crystal, space group, method, interband ε2 (1 eV)
ThPb3, Pm-3m, ML-r2SCAN, 30
MgAl3O, P4/mmm, ML-r2SCAN, 39
LaMn2SiC, Cmcm, ML-r2SCAN, 30
Hf3Cu4Ge2, P-62m, ML-r2SCAN, 24
Sr5Ni, Cmmm, ML-r2SCAN, 26
Y12Zr3N3O11, P-1, ML-r2SCAN, 24
Ba6Bi2NSi, Fm-3m, ML-r2SCAN+rVV10, 3.2
Pt3Ga5, P63/mmc, ML-r2SCAN, 37
Ta6FeMo5Rh3W, Immm, ML-r2SCAN, 51
SrPd, P21/m, ML-r2SCAN, 27
FeCu3W6N10, P-3, ML-r2SCAN, 8
Hf3Ag5, I-4m2, ML-r2SCAN, 37